Output of a DFT surrogate for possibly hypothetical materials.

compound  space group  case  method  remark  result
a-Tm0.8Tb0.2O1.5/4H-SiC interface  -  -  ML-r2SCAN with hybrid band edges  a learned potential made the glass; this method failed a lab check; 4f levels left out  conduction band offset (CBO, barrier for electrons) -0.08 eV
a-Nb0.6Sb0.4O2.5/4H-SiC interface  -  -  ML-r2SCAN with hybrid band edges  a learned potential made the glass; this method failed a lab check  conduction band offset (CBO, barrier for electrons) 0.09 eV
Si0.59375Ge0.40625/In0.1875Ga0.8125As0.6875Sb0.3125 heterojunction, coherently strained to (001)-oriented Si0.25Ge0.75  -  -  ML-HSE06 with spin–orbit coupling  this method failed a lab check  conduction band discontinuity ΔE_c (positive if higher in In0.1875Ga0.8125As0.6875Sb0.3125) 0.21 eV
tetragonal La2SrPtN  P4/mmm  -  ML-r²SCAN  -  predicted energy gap 0.00 eV
V2AlC–CdS (000-1) interface  -  -  ML-r²SCAN  -  interface energy E_int -0.37 J/m2
trigonal PtS2 (0001) covered by rhombohedral Al2O3 (01-12)  -  -  ML-r2SCAN+rVV10  this method failed a lab check  separation work 0.48 J/m2
cubic Ta6Al2N  Fm-3m  -  ML-r²SCAN  -  Drude plasma energy ħΩ_p 3.32 eV
Er3Si5–GaN (000-1) interface  -  -  ML-r²SCAN  -  interface energy E_int 0.05 J/m2
KBeP  P63/mmc  -  ML-r²SCAN  without LO-TO splitting  top zone-centre optical mode 645 cm⁻¹
orthorhombic GaZrF7  Pnma  neutral V_F, in the fluorine-rich limit  ML-r²SCAN  -  formation enthalpy 5.57 eV
Ta (110)/YB6 (111) interface  -  -  ML-r2SCAN+rVV10  this method failed a lab check  ideal work of separation (W_sep) 3.57 J/m2
NiMo3S6  P6322  (10-10) surface  ML-r²SCAN  -  electron work function 4.91 eV